{"formula": "BiMn2AlO6", "sg": "R3", "xc": "ML-r2SCAN+U", "valence-band hole effective mass [m_0]": 1.08}
{"formula": "Rb2PaS3", "sg": "P2_1/m, No. 11", "xc": "ML-r2SCAN+rVV10", "valence-band hole effective mass [m_0]": 35}